At the ML-r2SCAN+rVV10 level, tetragonal Sr₂₅Ca₂₅Si₁₂Bi₁₈ in P-42m shows a predicted E_gap of 0.1 eV.
At the ML-r2SCAN level, BaSrCu2S3 in P21/m shows a formation energy per atom of -1.5 eV per atom.
According to ML-r2SCAN, orthorhombic CrAg₃S₃ in P2₁2₁2₁ has a high-frequency dielectric constant ε_∞ (r2SCAN) of 9.
According to ML-r2SCAN, orthorhombic CsPtOsO₆ in Imma has a ħω_p of 1.6 eV.
At the ML-HSE06 level, a (10-2) slab of monoclinic SrLaBi₂S₆ in P2₁/c (from the bulk band edges) shows an E_vac − E_VBM of 5.1 eV.
According to ML-r2SCAN, the (210) surface of BaGa4Se7 in Pmn21 has a surface energy γ of 0.4 J/m2.
According to ML-r2SCAN+rVV10, triclinic In₂SnBr₆ in P-1 has a formation energy per atom of -0.9 eV per atom.
At the ML-r2SCAN level, a (10-1) slab of monoclinic RhNiAg₃ in P2₁/m shows a vacuum work function of 4.4 eV.